Approximate values from a learned model (not calculations):

* CrB-type NiB(111) on monoclinic HfS3(001): ML-r²SCAN+rVV10 interface dipole 0.5 eV
* MAX-phase V2GaC(0001) on B1 MgO(100): ML-r²SCAN+rVV10 interface dipole 2.7 eV
* monoclinic YNbO4(010) on cubic LaAlO3(110), coincidence cell 2: ML-r²SCAN+rVV10 interface dipole 0.1 eV
* trigonal BiPO4(0001) on rhombohedral Al2O3(0001), coincidence cell 2: ML-r²SCAN+rVV10 interface dipole 0.6 eV
* orthorhombic Cd2GeAs4(001) on orthorhombic LiC(101): ML-r²SCAN+rVV10 interface dipole 1.2 eV
* F-43m SiC(110) on P63mc ZnO(11-20): ML-r²SCAN+rVV10 interface dipole 0.9 eV
* cubic YPd3(110) on cubic BaO(100): ML-r²SCAN+rVV10 interface dipole 2.7 eV
* cubic BeS(110) on cubic PbTe(100): ML-r²SCAN+rVV10 interface dipole 0.4 eV
* P-3m1 Nd2O3(01-11) on R-3m YOF(0001): ML-r²SCAN+rVV10 interface dipole -0.2 eV
* hexagonal Cr2AlC(0001) on monoclinic InTaO4(110): ML-r²SCAN+rVV10 interface dipole 0.5 eV
* rhombohedral NaBiO3(0001) on cubic Si(100): ML-r²SCAN+rVV10 interface dipole -0.5 eV
* hexagonal GaS(0001) on cubic KMgF3(100): ML-r²SCAN+rVV10 interface dipole -0.2 eV
* tetragonal MnPd(001) on tetragonal MgSiAs2(101): ML-r²SCAN+rVV10 interface dipole 0.2 eV
* P42/mnm TaO2(110) on Cmcm InBr(010), fit 2: ML-r²SCAN+rVV10 interface dipole 0.3 eV
* B1 HoS(100) on orthorhombic InS(101): ML-r²SCAN+rVV10 interface dipole -1.9 eV
* cubic ScAl3(100) on tetragonal InGaSb2(100) [zincblende (110)]: ML-r²SCAN+rVV10 interface dipole -0.3 eV
* Pnma MoGe2(001) on Pmc21 ScAlN2(100) [wurtzite (11-20)]: ML-r²SCAN+rVV10 interface dipole 1.3 eV
* delafossite PtCoO2(01-12) on rhombohedral Sr3P2O8(0001): ML-r²SCAN+rVV10 interface dipole 1.5 eV
* monoclinic Ni3Sn4(100) on α-B6O(0001): ML-r²SCAN+rVV10 interface dipole -0.7 eV
* cubic Co2MnSi(110) on M-GdNbO4(010): ML-r²SCAN+rVV10 interface dipole 0.7 eV
* rhombohedral CuGaO2(11-20) on tetragonal PbTiO3(100): ML-r²SCAN+rVV10 interface dipole 0.4 eV
* R-3m SnSb2Te4(0001) on R-3m SrNiF6(11-20): ML-r²SCAN+rVV10 interface dipole -2.8 eV
* tetragonal Ta2Ni(101) on tetragonal GeO2(100), coincidence cell 2: ML-r²SCAN+rVV10 interface dipole -1.6 eV
* zinc-blende AgI(110) on cubic RbF(100): ML-r²SCAN+rVV10 interface dipole 1.2 eV